| Formula | Functional | Free energy of segregation to grain boundaries [eV] |
|---|---|---|
| Ag host with Zr solute at T = 400 K | ML-r2SCAN | -0.2 |
| Mo host with Co solute at T = 600 K | ML-r2SCAN | -1.1 |
| Au in Cu at 500 K | ML-r2SCAN | -0.3 |
| Pt host with S solute at T = 500 K | ML-r2SCAN | -1.2 |